Rough figures, taken from calculations and perturbed at random

formula	space group	case	functional	remark	result
4H-silicon carbide	P6_3mc, no. 186	C-vacancy-assisted migration of C-site O, q=0	approximate DFT (r2SCAN)	-	migration energy for two-dimensional diffusion in the (0 0 1) plane 4.12 eV
fcc nickel	Fm-3m, no. 225	Ni-vacancy-assisted migration of Ni-site Mg	approximate DFT (r2SCAN)	-	Em (3D) 1.3 eV
cubic magnesium oxide (MgO)	Fm-3m, no. 225	(Na_{Mg} + Na_{Mg}) complex	approximate hybrid DFT (HSE06)	-	pairing energy (EF at the VBM, positive means attraction) 0.46 eV
m-zirconia	-	(Al_{Zr} + Y_{Zr}) complex	approximate hybrid DFT (HSE06)	-	pairing energy (EF at the CBM, positive means attraction) 0.12 eV
zinc-blende SiGe	F-43m	As on Si's site next to a vacancy of Si, an ordered alloy	approximate hybrid DFT (HSE06)	As_Si–v_Si(0) can rearrange into a lower defect; As_Si–v_Si(-1) can rearrange into a lower defect	acceptor ionization energy (0/-) 0.56 eV
w-aluminum nitride	-	(S_{N} + Ti_{Al}) complex	approximate hybrid DFT (HSE06)	-	donor ionization energy (+/0) 1.5 eV
ferroelectric orthorhombic hafnium oxide	-	(Sc_{Hf} + Va_{O}) complex	approximate hybrid DFT (HSE06)	-	acceptor ionization energy (0/-) 4.31 eV
monoclinic HZO (HfZrO4)	Pc, no. 7	(Sr_{Hf} + W_{Hf}) complex, chemically ordered alloy	approximate hybrid DFT (HSE06)	-	pairing energy (Sr_{Hf} (q = -2) + W_{Hf} (q = +1) → (Sr_{Hf}–W_{Hf}) (q = -1), positive means attraction) 0.24 eV
zincblende gallium arsenide	F-43m, no. 216	(Va_{Ga} + H_{i}) complex	approximate hybrid DFT (HSE06)	v_Ga–H_i can rearrange into a lower defect	acceptor ionization energy (0/-) 0.52 eV
h-BN	P63/mmc	C on B's site next to C on N's site	approximate hybrid DFT (HSE06)	-	pairing energy (C_{B} (q = 0) + C_{N} (q = -1) → (C_{B}–C_{N}) (q = -1), positive means attraction) 0.95 eV
wurtzite zinc oxide	P6_3mc, no. 186	(Cl_{O} + Cl_{O}) complex	approximate hybrid DFT (HSE06)	-	pairing energy (neutral pair from neutral constituents, positive means attraction) -0.5 eV
wurtzite gallium nitride	-	(Al_{Ga} + Va_{N}) complex	approximate hybrid DFT (HSE06)	-	pairing energy (EF at midgap, positive means attraction) -0.22 eV
bixbyite yttrium oxide	-	(Al_{Y} + Zr_{Y}) complex	approximate hybrid DFT (HSE06)	-	(+/0) CTL above the VBM 4.83 eV
tungstenite (tungsten disulfide)	P6_3/mmc, no. 194	(Re_{W} + H_{i}) complex	approximate hybrid DFT (HSE06)	the donor level of Re_W is probably too deep	pairing energy (neutral pair from neutral constituents, positive means attraction) 1.55 eV
diamond cubic Si	Fd-3m	Ge on Si's site next to interstitial Ni	approximate hybrid DFT (HSE06)	Ge_Si–Ni_i(+1) is lower with its parts further apart; Ge_Si–Ni_i(0) is lower with its parts further apart	(+/0) CTL above the VBM -0.5 eV
beta-silicon nitride	-	(Mg_{Si} + O_{i}) complex	approximate hybrid DFT (HSE06)	Mg_Si–O_i(+1) can rearrange into a lower defect; Mg_Si–O_i(0) can rearrange into a lower defect; Mg_Si–O_i can rearrange into a lower defect	(+/0) CTL above the VBM 0.35 eV
rutile germanium dioxide	P4_2/mnm, no. 136	(As_{Ge} + Ga_{Ge}) complex	approximate hybrid DFT (HSE06)	-	pairing energy (neutral pair from neutral constituents, positive means attraction) 4.41 eV
rhombohedral lanthanum aluminate	R-3c, no. 167	interstitial Ni (Ni_{i}) diffusion, q=+2	approximate hybrid DFT (HSE06)	At the highest saddle the closed shell isn't the lowest electronic state; If the spin changes on the way, to 2 unpaired electrons, the barrier in r2SCAN could be as low as 2.36 eV; If the spin changes on the way, to 2 unpaired electrons, the barrier in HSE06 could be as low as 2.08 eV	migration barrier Em in the [1 2 -1] direction 3 eV
hexagonal La2O3	P-3m1	Hf on La's site next to interstitial O	approximate hybrid DFT (HSE06)	the host may rearrange around Hf_La–O_i(-3)	(-/3-) CTL above the VBM 4.61 eV
tetragonal zirconium silicate (ZrSiO4)	I4_1/amd, no. 141	(P_{Si} + Va_{Si}) complex	approximate hybrid DFT (HSE06)	P_Si–v_Si(+1) can rearrange into a lower defect; the host may rearrange around P_Si–v_Si(+1); P_Si–v_Si can rearrange into a lower defect; v_Si(0) can rearrange into a lower defect; the host may rearrange around v_Si(0); v_Si can rearrange into a lower defect	pairing energy (P_{Si} (q = +1) + Va_{Si} (q = 0) → (P_{Si}–Va_{Si}) (q = +1), positive means attraction) -0.21 eV
rutile tin dioxide	P4_2/mnm, no. 136	Sn-vacancy-assisted migration of Sn-site Ta, q=-3	approximate DFT (r2SCAN)	-	migration barrier Em in the [0 0 1] direction 3.87 eV
alpha-quartz silica	P3_221, no. 154	(Al_{Si} + Cu_{i}) complex	approximate hybrid DFT (HSE06)	-	pairing energy (Al_{Si} (q = -1) + Cu_{i} (q = +1) → (Al_{Si}–Cu_{i}) (q = 0), positive means attraction) 1.47 eV
tetragonal hafnium silicate (HfSiO4)	I4_1/amd, no. 141	(Va_{O} + Va_{O}) complex	approximate hybrid DFT (HSE06)	-	pairing energy (EF at midgap, positive means attraction) 0.46 eV
2H-molybdenum disulfide	-	(C_{S} + Va_{S}) complex	approximate hybrid DFT (HSE06)	-	acceptor ionization energy (0/-) 0.72 eV
zincblende gallium phosphide	F-43m, no. 216	(Cd_{Ga} + Va_{P}) complex	approximate hybrid DFT (HSE06)	v_P can rearrange into a lower defect	pairing energy (Cd_{Ga} (q = -1) + Va_{P} (q = +3) → (Cd_{Ga}–Va_{P}) (q = +2), positive means attraction) 1.15 eV
θ-Al2O3	C2/m	Si on Al's site next to a vacancy of O	approximate hybrid DFT (HSE06)	Si_Al–v_O(+3) has rearranged away from the named sites	(3+/+) CTL below the CBM 3.65 eV
monoclinic IGZO (InGaZnO4)	P2/m, no. 10	(Si_{Ga} + Va_{Ga}) complex, chemically ordered alloy	approximate hybrid DFT (HSE06)	Si_Ga–v_Ga can rearrange into a lower defect; the host may rearrange around v_Ga(0); v_Ga can rearrange into a lower defect	pairing energy (neutral pair from neutral constituents, positive means attraction) 2.27 eV
monoclinic gallium oxide	-	(Ti_{Ga} + Va_{Ga}) complex	approximate hybrid DFT (HSE06)	v_Ga can rearrange into a lower defect	pairing energy (Ti_{Ga} (q = +1) + Va_{Ga} (q = -3) → (Ti_{Ga}–Va_{Ga}) (q = -2), positive means attraction) 1.72 eV
bixbyite scandium oxide	Ia-3, no. 206	interstitial Ru (Ru_{i}) diffusion, q=+1, unpaired electrons: 1	approximate hybrid DFT (HSE06)	-	Em (3D) 2.12 eV
sphalerite zinc telluride	-	(Al_{Zn} + H_{i}) complex	approximate hybrid DFT (HSE06)	-	(2+/0) CTL above the VBM 1.02 eV
CuAu-I ordered GaInAs2	-	(Be_{Ga} + C_{As}) complex, chemically ordered alloy	approximate hybrid DFT (HSE06)	-	pairing energy (neutral pair from neutral constituents, positive means attraction) -0.01 eV
zincblende zinc sulfide	F-43m, no. 216	interstitial O (O_{i}) diffusion, q=-2	approximate DFT (r2SCAN)	-	Em (3D) 1.38 eV